Properties predicted by machine learning (not first-principles results)

Within ML-r2SCAN meta-GGA, crystalline Nb3ZrN4/ZrO2 (remark: a learned potential made the glass; this method failed a lab check) is found to have a metal gate effective work function of 3.58 eV.
Within ML-r2SCAN meta-GGA, Zn2In2RhW (P63/mmc) is found to have a shear modulus G of 53 GPa.
Within ML-r²SCAN+rVV10, amorphous In71H29 at 1.836 g/cm³ (remark: a learned potential made the glass) is found to have an E_form of 0.01 eV/atom.
Li6ZnO4 (P63mc) was studied in ML-r²SCAN, quasi-harmonic to first order, where its mean linear thermal expansion coefficient at 300 K from r2SCAN equals 17.5 10⁻⁶/K.
Within ML-r²SCAN+rVV10, amorphous Hf77Nb13Ge10 oxide (remark: a learned potential made the glass) is found to have an E_form of -3.40 eV/atom.
The (110) surface of Mg28ScCu2Pt7Au8 (I-4m2) was studied in ML-r2SCAN meta-GGA, where its work function equals 3.74 eV.
Within ML-r²SCAN+rVV10, a trigonal Ti3O(0001)/orthorhombic MgB4(100) junction (remark: this method failed a lab check) is found to have a W_sep of 3.17 J m-2.
The (0001) surface of Ni7MgBi (P3m1) was studied in ML-r²SCAN+rVV10, where its γ_surf equals 0.47 J m-2.
Within ML-r²SCAN with HSE06 band edges, antisite calcium on the yttrium sublattice in Ca6Y2Al4O15 (C2) (remark: further charges may be stable) is found to have a transition level ε(0/-1) measured from the VBM of 1.35 eV.
the AlN(11−20) (wurtzite type)/CuPd(110) interface was studied in ML-r²SCAN+rVV10 with HSE06 band edges, where its electron injection barrier equals 3.30 eV.
Sr2LaScO5 (C2/m) was studied in ML-r2SCAN meta-GGA, where its effective hole mass equals 2.71 m_e.
melt-quenched amorphous AlGeTeSe (atomic ratio Al:Ge:Te:Se = 6:54:20:20) was studied in ML-HSE06 hybrid DFT (remark: a learned potential made the glass), where its estimated E_g (without band tails) equals 1.51 eV.
The (1 0 2) surface of TaMn3Si2 (P4/mmm) was studied in ML-r2SCAN meta-GGA, where its work function equals 4.44 eV.
Within ML-r²SCAN+rVV10, ordered CaTe0.8Se0.2 (P2) is found to have a shear modulus G of 26.4 GPa.
the Rh2P–AlAs(001) interface was studied in ML-r²SCAN with HSE06 band edges (remark: this method failed a lab check), where its electron injection barrier equals 0.89 eV.
La2MgZnGa5Sn5P4 (P4/mmm) was studied in ML-r2SCAN meta-GGA, where its estimated VBM–CBM gap equals 0.00 eV.
A hafnium atom occupying a cadmium lattice site in ordered CdSiAs0.5P1.5 (C2) (in the growth that favours it most) was studied in ML-r²SCAN with HSE06 band edges (remark: further charges may be stable), where its formation energy for E_F in the middle of the band gap equals 2.37 eV.
single-layer GeS contacted by Ta2Se was studied in ML-r²SCAN+rVV10, where its W_ad (unrelaxed) equals 0.33 J m-2.
Within ML-r2SCAN meta-GGA, the (0 1 0) surface of Ca2YbTaO6 (P21/c) (from the bulk band edges) is found to have an IP of 6.08 eV.
F-43m ZnSe(110) on I41/amd ZrSiO4(110) was studied in ML-r²SCAN+rVV10 with HSE06 band edges, where its valence band discontinuity ΔE_v (positive if higher in ZnSe) equals 3.44 eV.
The (1 1 0) surface of HfAg2 (I4/mmm) was studied in ML-r²SCAN+rVV10, where its work function equals 4.54 eV.
Within ML-r²SCAN+D3, melt-quenched amorphous SbSe (atomic ratio Sb:Se = 34:66) (remark: a learned potential made the glass) is found to have an E_form of -0.14 eV/atom.
The (1 0 0) surface of ordered MgSe0.2S0.8 (I4/m) was studied in ML-r2SCAN meta-GGA, where its γ_surf equals 0.53 J m-2.
MgCO3·3H2O (P21/c) was studied in ML-r²SCAN+rVV10, where its formation energy per atom equals -1.48 eV/atom.
Within ML-r2SCAN meta-GGA, K16Fe3CoTe12 (P2221) is found to have a static k value of 8.4.
The (11-22) surface of HoV6Sn6 (P6/mmm) was studied in ML-DFT (PBEsol), where its γ_surf equals 1.70 J m-2.
La7BiZn8O16(O2)8 (P1) was studied in ML-r²SCAN+U, where its formation energy per atom equals -1.90 eV/atom.
Within ML-r2SCAN meta-GGA, a-CaMgB (atomic ratio Ca:Mg:B = 71:8:21) (remark: a learned potential made the glass; the modulus is about 15% above a fully relaxed glass's) is found to have an E of 21.0 GPa.
The (3 1 1) surface of C15 ErAl2 was studied in ML-r2SCAN meta-GGA, where its work function equals 3.65 eV.
Within ML-r²SCAN+U, Ga2GeF8 (C2/m) is found to have an electron effective mass of 0.82 m_e.
A phosphorus atom occupying a gallium lattice site in Ga2AlN3 (Imm2) was studied in ML-r²SCAN with HSE06 band edges (remark: further charges may be stable), where its transition level ε(+1/0) measured from the VBM equals 3.07 eV.
The (1 1 1) surface of MgGa2O4 (Fd-3m) was studied in ML-r²SCAN+rVV10, where its γ_surf equals 2.18 J m-2.